Neural-network predictions

ML-DD-RSH-CAM run on BaCaO2 (Pnma), Li on Ca's site (remark: further charges may be stable) finished: charge-state transition level (−/0) referenced to the VBM = 1.7 eV
ML-DFT (r2SCAN) run on Hf2SiO6 (P42/mnm, tetragonal), (110) surface finished: ionisation energy = 7.6 eV
ML-r²SCAN+rVV10 run on amorphous Zn67Hf22Mg11 oxide (remark: a learned potential made the glass) finished: formation energy E_f = -2.3 eV/atom
ML-HSE06+SOC run on Si0.96875Ge0.03125/Si0.9375Ge0.0625 on Si0.75Ge0.25(001) (remark: this method failed a lab check) finished: CBO (Si0.9375Ge0.0625 relative to Si0.96875Ge0.03125) = 0.0 eV